compound, space group, method, result
amorphous As36Ga3Si6Se55, -, an ML model of a learned potential, mass density (ρ) 4.08 g/cc
orthorhombic Si2N5, Pna2_1, "ML-r2SCAN, quasi-harmonic to first order", average linear CTE at 300 K (r2SCAN) 5.8 10⁻⁶/K
"Cmce Ba2PdF6(100) on Pbam PbZrO3(011), fit 3", -, ML-r2SCAN+rVV10 with HSE06 band edges, valence band offset (Ba2PdF6 relative to PbZrO3) -1.32 eV
rhombohedral Al4Ga12AsP15, R3m, ML-r2SCAN and r2SCAN+rVV10, static relative permittivity 10.7